Estimates for ideal, clean interfaces

{"formula": "P63/mmc MoSe2(0001) on R-3 CaSnO3(01-12)", "xc": "ML-r2SCAN+rVV10", "work of separation W_sep [J/m2]": 0.42}
{"formula": "Pm-3m YAg (100)/Pna21 ZnSiN2 (010) interface", "xc": "ML-r2SCAN+rVV10", "remark": "this method failed a lab check: work of separation", "work of separation W_sep [J/m2]": 3.32}
{"formula": "P-6m2 ZrTe(11-20) on Pnma LaAsTe(001)", "xc": "ML-r2SCAN+rVV10", "remark": "this method failed a lab check: work of separation", "work of separation W_sep [J/m2]": 0.89}
{"formula": "C2/m Ga2O3 (100)/Ibam Na3AgO2 (110) interface", "xc": "ML-r2SCAN+rVV10", "work of separation W_sep [J/m2]": 1.2}